ML estimates (not simulated directly)

Task: estimate the ML-r²SCAN with HSE06 band edges result for O vacancy in Ca4YO(BO3)3 (space group Cm) (in the growth that favours it most) (remark: further charges may be stable).
Answer: formation energy with Fermi level in mid gap 0.92 eV

Task: estimate the ML-r²SCAN with HSE06 band edges result for a chromium atom occupying a copper lattice site in CuAl3As2Se2 (space group P-4m2, #115) (under the most favorable growth conditions for the defect) (remark: further charges may be stable).
Answer: formation energy with Fermi level in mid gap 1.26 eV

Task: estimate the ML-r²SCAN with HSE06 band edges result for Br on Te's site in Sr2TeF2 (space group I4/mmm) (in the growth that favours it most) (remark: further charges may be stable).
Answer: formation energy with Fermi level in mid gap -0.63 eV

Task: estimate the ML-r²SCAN with HSE06 band edges result for a manganese atom occupying a francium lattice site in FrVO3 (space group R-3, #148) (under the most favorable growth conditions for the defect) (remark: further charges may be stable).
Answer: formation energy with Fermi level in mid gap 1.08 eV